A fitted model's guesses:

ML-r²SCAN+rVV10 run on C12H18N4O2 (C2/c) finished: effective mass of a hole (m*_h) = 6.7 mₑ
ML-r²SCAN+rVV10 run on ordered Sn1.5Ge0.5N3 (R3) finished: G = 113 GPa